However they are worded, all statements below give machine-learned estimates of the named method's results, not calculations or measurements. Some random noise has been added.

For an interstitial F atom and substitutional Br on the O site in adjacent positions in the Cu2O (Pn-3m) lattice, ML-predicted HSE06 gives the defect-pair binding energy (all species neutral, positive for attraction) as 1.89 eV.
For the Re(0001)/tugarinovite-type MoO2(010) junction incorporating 9.9 atoms/nm² of P (remark: this method has passed no lab check, and failed one on pairs that react), the film-substrate work of separation (including relaxation, with the impurity remaining on the surface where it is more stable) expected from ML-predicted r2SCAN+rVV10 is about 0.5 J/m².
Note that the ML-predicted r2SCAN+rVV10 work of separation for Pd(001) on RuO2(101) (rutile structure) with S at a dose of 9.6e14 cm^-2 where the two meet (remark: this method has passed no lab check, and failed one on pairs that react) is about 0.61 J/m².
At the ML-predicted HSE06 level, the defect-defect binding energy for a complex of a vacancy left by a missing Ga atom and one Cl atom in an interstitial position at nearest-neighbour separation in GaP (F-43m) (remark: all defects neutral) is 3.0 eV.
The ML-predicted HSE06 functional places the defect-pair binding energy (all species neutral, positive for attraction) for Zr on the Si sublattice and Se on a host lattice site in adjacent positions in the silicon lattice at 1.70 eV.
Question: For the In(101)-on-β-YF3-type YF3(111) interface carrying F at 5.9 atoms per nm² (remark: not checked against measurements), what is the relaxed adhesion energy (work per area to split the interface, minimized over which surface keeps the impurity) in ML-predicted r2SCAN? Answer: about 0.8 J/m².
Within the ML-predicted r2SCAN+rVV10 approximation, the work of separation (relaxed, with the impurity staying on whichever surface gives the lower energy) for Ga(010) in contact with bixbyite-type Y2O3(110) across an interface containing 3.8 Mn atoms per square nanometre (remark: this method failed a lab check: a work of adhesion's change between two substrates) takes the value 1.3 J/m².
